Values estimated by a neural network for real and hypothetical materials

crystal & symmetry & theory & elastic shear modulus [GPa] \\
\hline
Sc4ZrN5 & Immm, No. 71 & ML-r2SCAN & 176 \\